All results below come from a machine-learned surrogate that estimates what the named method would give; none is a calculation or measurement. Some random noise has been added.

The ML-predicted r2SCAN+rVV10 number for the separation energy per unit area (after relaxation, impurity kept on the side that minimizes the energy) of lanthanum oxide (0001) covered first with O at 1.14 monolayer coverage and then with antimony(0001) (remark: this method failed a lab check: a work of adhesion's change between two substrates) is 0.7 J m⁻².
The value we adopt for the ML-predicted r2SCAN+rVV10 separation energy per unit area (after relaxation, impurity kept on the side that minimizes the energy) of polar orthorhombic hafnia-type zirconia(100) coated with nickel(111), with 7.8 S atoms per square nanometre at the boundary (remark: this method failed a lab check: a work of adhesion's change between two substrates) is 0.5 J m⁻².
For lead(111) on aluminum phosphate (10-12) with B at 8.1 atoms per nm² trapped beneath the film (remark: not checked against measurements), ML-predicted r2SCAN gives the work of separation (relaxed separated slabs minus the joined interface, per unit area, with the impurity on its preferred side) as 0.2 J m⁻².
For the cerium(111)/molybdenum monoboride (110) interface with 10.7 atoms/nm² of O (remark: this method has passed no lab check, and failed one on pairs that react), the relaxed separation work at the ML-predicted r2SCAN+rVV10 level of theory is about 1.8 J m⁻².
If ML-predicted r2SCAN is used for tin(100)/vanadium carbide (110) with Mg at an areal density of 10.3 nm^-2 between film and substrate (remark: not checked against measurements), the resulting interfacial work of separation is 1.0 J m⁻².
The interfacial work of separation for silver(001) bonded to tantalum disilicide (11-21) with 13.0 atoms of S per square nanometre in between (remark: this method has passed no lab check, and failed one on pairs that react), according to ML-predicted r2SCAN+rVV10, is 0.8 J m⁻².
The entry for titanium aluminide (101) on TaN-terminated ditantalum nitride (11-21) with 13.7 atoms/nm² of Mg where the two meet (remark: not checked against measurements) records the ML-predicted r2SCAN relaxed adhesion energy (work per area to split the interface, minimized over which surface keeps the impurity) as 1.29 J m⁻².
